# Predictions of a model fitted to DFT for possibly hypothetical materials (not first-principles results)

Cl on O's site in HgV2O6 (space group C2/m) was studied in ML-r2SCAN with HSE06 band edges (remark: further charges may be stable), where its transition level above valence band (+1/0) equals 2.06 eV. A (110) slab of orthorhombic NaPtGaO4 (space group No. 74) (from the bulk band edges) was studied in ML-DFT-HSE06, where its ionization energy equals 5.93 eV. tetragonal Sc3MgW2 (space group No. 123) was studied in ML-DFT-r2SCAN, where its bulk modulus equals 85 GPa. A dilute Ga solute in Ir (space group Fm-3m) was studied in ML-DFT-r2SCAN, where its heat of solution from its element equals -0.46 eV. Within ML-r2SCAN and HSE06, monoclinic Pb2RhF7 (space group No. 14) is found to have an electronic permittivity of 3.13. Within ML-r2SCAN and r2SCAN+rVV10, monoclinic BiSbTe3 (space group No. 11) is found to have a static dielectric constant of 73. Within ML-r2SCAN+rVV10 with HSE06 band edges, Pnma LaAsTe(100) on C2/m SrBi2O4(100) is found to have a valence offset (film less substrate) of 2.99 eV. monoclinic Sc6SnGe2S3 (space group No. 12) was studied in ML-DFT-r2SCAN, where its plasma frequency equals 2.79 eV. TlErS2 (0001) [R-3m]/SiO2 (001) [P41212] was studied in ML-r2SCAN+rVV10 (remark: this method failed a lab check), where its work of separation equals 0.79 J/m². Within ML-HSE06 + SOC, Cd0.25Zn0.75O/In0.125Ga0.875N on In0.1Ga0.9N(0001) (remark: this method failed a lab check) is found to have an electron barrier from the first layer into the second of 0.52 eV. the Pb impurity in Pt at T = 450 K was studied in ML-DFT-r2SCAN, where its free energy of segregation to grain boundaries equals -0.61 eV. the Ni3Si/CdTe (001) contact was studied in ML-DFT-r2SCAN, where its interface energy equals 1.32 J/m². Within ML-r2SCAN+U, a neutral O-site vacancy (V_O) in monoclinic SrMoO3 (space group No. 11) (under oxygen-rich conditions) is found to have a formation energy of 5.20 eV. Hf18Ti15.3O66.7 glass was studied in ML-r2SCAN with HSE06's shift (remark: a learned potential made the glass; this method failed a lab check), where its estimated Tauc gap equals 4.20 eV. A (100) slab of tetragonal Sr4LaAsS4 (space group No. 84) was studied in ML-r2SCAN+rVV10, where its surface energy equals 0.66 J/m². Within ML-DFT-r2SCAN, hexagonal Hf5Cu3 (space group No. 193) is found to have a mean linear thermal expansion at 300 K of 8.9 ppm/K. Within ML-DFT-r2SCAN, Ir2CrSi (space group I4/mmm) is found to have a phonon-limited resistivity at 300 K of 41.0 μΩ cm. orthorhombic Te6S3O20 (space group No. 31) was studied in ML-r2SCANh, where its formation energy equals -1.17 eV per atom. Within ML-r2SCAN+rVV10, monolayer TiS3 on Rh(111) is found to have a unrelaxed work of separation of 2.44 J/m². Be3SiO (space group C2/c) was studied in ML-DFT-r2SCAN, where its plasma frequency equals 2.66 eV. GeSiSb glass (atomic ratio Ge:Si:Sb = 38:28:34) was studied in ML-r2SCAN+rVV10 (remark: a learned potential made the glass), where its formation energy equals 0.19 eV/atom. Within ML-r2SCAN+rVV10, B20.3Si8.6Al6.6Ca3.5O61 glass (remark: a learned potential made the glass) is found to have a Young's modulus of 50.2 GPa. A (105) slab of tetragonal ordered Mg0.5Cd0.5S (space group No. 141) (from the bulk band edges) was studied in ML-DFT-HSE06, where its ionization energy equals 5.85 eV. Within ML-r2SCAN+rVV10 with HSE06 band edges, NaTaO3 (010) covered by Ru (0001) is found to have an electron barrier of 0.47 eV.